Values estimated by a neural network (not simulated directly):

Formula, Space group, Functional, Remark, Predicted smallest direct gap [eV]
Rb₂K₂PaSe₄, P4₂/mnm, ML-r2SCAN+rVV10, -, 0.78
Rb₄Li₃AlAs₂Te₂, Pccm, ML-HSE06, -, 2.32
CsTaSBr₄, C2, ML-r2SCAN+rVV10, -, 2.49
Rb₃Hf₂CS₃Cl₉, R3̄c, ML-HSE06, -, 3.77
BaRh₄O₄(AsO₄)₂, R3m, ML-r2SCAN+U, -, 1.19
C4H6N2O4S, P-1, ML-r2SCAN+rVV10, -, 3.78
KCaSbSe3, P21/c, ML-HSE06, -, 2.19
BeGe₂As₂, F222, ML-r2SCAN+rVV10, -, 0.87
Li₃O(NO₂), P3m1, ML-HSE06, -, 2.91
CaReBr6, R-3, ML-r2SCAN+rVV10, -, 1.66
K₃NdCl₆, R3, ML-r2SCAN+rVV10, 4f levels left out, 5.74
Cs2VMnBr3Cl3, I4/mmm, ML-HSE06, -, 3.76
Ag₂TeO₂(PO₄)₂, C2/m, ML-HSE06, -, 2.47
LiTiO₃, P6₁, ML-HSE06, -, 4.10
MnSrAg₂Se₂F₂, P4mm, ML-r2SCAN, -, 1.14
Mg₆Al₃As₂₄P, P1̄, ML-GW (G0W0 from r2SCAN), -, 1.80
Mg₂ZnInS₄, Cm, ML-HSE06, -, 1.72
LiLa₂HPo₃, Immm, ML-HSE06, -, 1.38
CsLaS2, P63/mmc, ML-r2SCAN, -, 2.98
C₁₈H₁₂N₂NiO₄, C2/m, ML-HSE06, -, 3.27
ZnFe₂(PO₄)₂(OH), Pbam, ML-r2SCAN+U, -, 1.38
Al₂Po₂O₇, P1̄, ML-HSE06, -, 3.94
Hg₄PI₅, P2₁/m, ML-r2SCAN, -, 1.57
NpO₂(MnO₃), Imm2, ML-HSE06, -, 2.61